Machine-learning estimates, not calculations

monoclinic HfO2, defect pair of vanadium at an interstitial site and Cr at an interstitial site by estimated HSE -> binding energy (positive if they attract) (Cr_i(+4) + vanadium_i(+3) → Cr_i–vanadium_i(+7)) -2.06 eV
α-Al2O3, defect pair of Cu at an interstitial site and an O monovacancy (Cu_i–V_O) by surrogate HSE -> binding energy (positive if they attract) (v_O(0) + Cu_i(-1) → v_O–Cu_i(-1)) 2.73 eV
4H-SiC, defect pair of Se incorporated on the C sublattice and Mg incorporated on the Si sublattice (SeC–MgSi) by ML-predicted HSE -> binding energy (positive if they attract) (Mg_Si(-2) + Se_C(+2) → Mg_Si–Se_C(0)) 2.67 eV
baddeleyite (ZrO2), defect pair of Cl incorporated on the O sublattice and As incorporated on the O sublattice (ClO–AsO) by estimated HSE -> binding energy (positive if they attract) (As_O(+3) + Cl_O(+1) → As_O–Cl_O(+4)) 0.3 eV
GaN, defect pair of interstitial N and Br incorporated on the N sublattice (N_i–Br_N) by estimated HSE (remark: shallow levels aren't counted) -> transition level above valence band (+2/+1) 0.52 eV
Si, defect pair of a Pt substitutional and a Pd substitutional (PtSi–PdSi) by surrogate HSE -> binding energy (positive if they attract) (Pd_Si(0) + Pt_Si(+1) → Pd_Si–Pt_Si(+1)) 1.1 eV